Surrogate-model predictions

Crystal, Theory, Interface separation energy [J/m2]
GaN(101̄0) (P6₃mc)/InF₃(101̄4) (R3̄c) stack, ML-estimated r2SCAN+rVV10, 2.19
Nb₃Au(110) (Pm3̄n)/Nb₂B₃(010) (Cmcm) stack, ML-estimated r2SCAN+rVV10, 4.7